Approximate values from a learned model for materials that may not exist.

NaLaCu2F8 (space group I422, No. 97) by ML-r2SCAN → gap to the next-higher conduction band in the same spin channel 0.02 eV
Rh2Se3 (space group R-3c) by ML-r2SCAN → ρ_calc 7.86 g/cm3
RuAl (110)/Si2N2O (010) (sinoite type) interface by ML-r2SCAN+rVV10 (remark: this method failed a lab check) → Wad (capped at 2γ_metal) 2.35 J m⁻²
AlMo3N5 (space group Cm, No. 8) by ML-r2SCAN → density of states at the Fermi level 0.0633 per eV per atom
RbHf2S4 (space group P21/m) by ML-r2SCAN → ε2 at 0.75 eV excluding the intraband (Drude) term 0.78
Ca5In4Sn2Ge3Pd2 (space group P4mm, No. 99) by ML-r2SCAN → elastic stiffness constant C66 35.7 GPa
Sr4O3Te (space group P2/c, No. 13) by ML-r2SCAN+rVV10 shifted to the HSE06 gap → n∞ 2.07
sodium cyanide (NaCN) (space group Pnma, No. 62) by ML-r2SCAN → gap to the next-higher conduction band 0.14 eV